Properties predicted by machine learning (not first-principles results)

When N substituting for O (NO) in Na2HgO2 (I4/mmm, No. 139) (defect formation energy minimized over growth conditions) is calculated with ML-r2SCAN with HSE06 band edges (remark: further charges may be stable), the formation energy at the VBM for charge state +2 is 2.21 eV. When SrHgS2 (R32, No. 155) is calculated with ML-r2SCAN+rVV10 and r2SCAN, the largest shear piezoelectric strain coefficient is 15.4 pC/N. We ran ML-DFT (r2SCAN) on KLaSnO4 (P2/c, No. 13) and found that its electron effective mass along [001] is 0.52 mₑ. We ran ML-DFT (r2SCAN) on SnFe3Au2 (Cmmm, No. 65) and found that its Debye characteristic temperature is 244 K.